Approximate values from a learned model for real and hypothetical materials (not calculations):

Crystal; Method; Remark; DC dielectric constant
Al₄₅Se₃₅Si₂₀ glass; ML-DFT (r2SCAN); a learned potential made the glass; 11.2
S₅₈Sb₁₉Hf₁₈Si₅ glass; ML-DFT (r2SCAN); a learned potential made the glass; 16.6
Si₀.₇₆B₀.₁₆Zr₀.₀₈O₀.₇₇N₀.₇₇ glass; ML-DFT (r2SCAN); a learned potential made the glass; 6.83
amorphous Hf92Al8 oxynitride with 50% N; ML-DFT (r2SCAN); a learned potential made the glass; 24.0
TiO₂-ZnO-In₂O₃ glass (38.7 mol% ZnO and 4.7 mol% In₂O₃, balance TiO₂); ML-DFT (r2SCAN); a learned potential made the glass; 23.4
Se₅₆Ag₃₄S₁₀ glass; ML-DFT (r2SCAN); a learned potential made the glass; 21.3
Nb₂O₅-ZrO₂-La₂O₃ glass (31.6 mol% Nb₂O₅ and 18.8 mol% La₂O₃, balance ZrO₂); ML-DFT (r2SCAN); a learned potential made the glass; 23.5
amorphous Si57Sn24Ir19 oxide; ML-DFT (r2SCAN); a learned potential made the glass; 6.80